A fitted model's guesses for materials that may not exist (not simulated directly):

hexagonal Nb2GaC (0001)/cubic Gd2O3 (110) stack | ML-r2SCAN+rVV10 (remark: this method failed a lab check) | W_sep: 1.70 J m⁻²
hexagonal BaAgSb (10-12)/tetragonal Ca4Sb2O (001) stack | ML-r2SCAN+rVV10 (remark: this method failed a lab check) | W_sep: 0.81 J m⁻²
D022 NbGa3 (001)/tetragonal CuInS2 (110) stack | ML-r2SCAN+rVV10 (remark: this method failed a lab check) | W_sep: 1.42 J m⁻²
bcc Li (110)/bcc Cs (110) stack | ML-r2SCAN+rVV10 (remark: this method failed a lab check) | W_sep: 0.36 J m⁻²
cubic CaTe (100)/rhombohedral Ba3As2O8 (0001) stack, coincidence cell 2 | ML-r2SCAN+rVV10 (remark: this method failed a lab check) | W_sep: 0.35 J m⁻²
Fm-3m SrTe(100) on Fm-3m CaF2(111) | ML-r2SCAN+rVV10 (remark: this method failed a lab check) | W_sep: 0.43 J m⁻²
rhombohedral Ti2O3 (11-20)/wurtzite-derived Mg2PN3 (100) stack | ML-r2SCAN+rVV10 (remark: this method failed a lab check) | W_sep: 1.65 J m⁻²
Pbcn CaNb2O6(010) on Pa-3 PtAs2(100) | ML-r2SCAN+rVV10 (remark: this method failed a lab check) | W_sep: 0.78 J m⁻²
hexagonal TaSi2 (0001)/β-NaN3 (01-12) stack | ML-r2SCAN+rVV10 (remark: this method failed a lab check) | W_sep: 0.73 J m⁻²
orthorhombic Mg2SiO4 (101)/tetragonal BaTe3 (101) stack, coincidence cell 2 | ML-r2SCAN+rVV10 (remark: this method failed a lab check) | W_sep: 0.96 J m⁻²
cubic C (111)/rhombohedral CuRhO2 (01-12) stack | ML-r2SCAN+rVV10 (remark: this method failed a lab check) | W_sep: 3.85 J m⁻²
tetragonal ZrH2 (112)/cubic CsPbCl3 (100) stack | ML-r2SCAN+rVV10 (remark: this method failed a lab check) | W_sep: 1.00 J m⁻²
Cmcm BaPd(010) on Pnnm In4Te3(010) | ML-r2SCAN+rVV10 (remark: this method failed a lab check) | W_sep: 0.88 J m⁻²
orthorhombic Ti3B4 (001)/tetragonal SnO2 (100) stack | ML-r2SCAN+rVV10 (remark: this method failed a lab check) | W_sep: 3.95 J m⁻²
hexagonal Sm (0001)/trigonal Pr2O2Se (0001) stack | ML-r2SCAN+rVV10 (remark: this method failed a lab check) | W_sep: 1.54 J m⁻²
δ-NbN (100)/orthorhombic Co2Si (001) stack | ML-r2SCAN+rVV10 (remark: this method failed a lab check) | W_sep: 2.75 J m⁻²
body-centered tetragonal In (101)/pyrochlore La2Zr2O7 (110) stack | ML-r2SCAN+rVV10 (remark: this method failed a lab check) | W_sep: 0.53 J m⁻²
monoclinic Ba2ZnO3 (001)/trigonal Ge2Sb2Te5 (0001) stack | ML-r2SCAN+rVV10 (remark: this method failed a lab check) | W_sep: 0.41 J m⁻²
orthorhombic Sr2Si (010)/orthorhombic Y3Ge4 (001) stack | ML-r2SCAN+rVV10 (remark: this method failed a lab check) | W_sep: 1.56 J m⁻²
cubic TiCoSb (110)/orthorhombic SrRuO3 (010) stack | ML-r2SCAN+rVV10 (remark: this method failed a lab check) | W_sep: 3.24 J m⁻²
cubic CdS (100)/tetragonal PbClF (001) stack | ML-r2SCAN+rVV10 (remark: this method failed a lab check) | W_sep: 0.51 J m⁻²
tetragonal Ir3Si (101)/cubic TaN (100) stack, coincidence cell 2 | ML-r2SCAN+rVV10 (remark: this method failed a lab check) | W_sep: 3.95 J m⁻²
Fm-3m Cu(111) on P-3m1 La2O2S(0001) | ML-r2SCAN+rVV10 (remark: this method failed a lab check) | W_sep: 1.01 J m⁻²
Cmcm LaRh(001) on P-4m2 Si3Ge(112) [diamond structure (110)] | ML-r2SCAN+rVV10 (remark: this method failed a lab check) | W_sep: 2.80 J m⁻²